Surrogate-model predictions

Formula & Space group & System & Method & Remark & Result \\
\hline
polar orthorhombic hafnium dioxide & Pca21, No. 29 & ruthenium hopping between interstitial positions, q=+1 & ML-predicted HSE06 & - & migration barrier 2.58 eV \\
4H-SiC & P63mc & Ga on Si's site next to Sn on C's site & surrogate HSE06 & shallow levels aren't counted & transition level above valence band (+1/0) 0.92 eV \\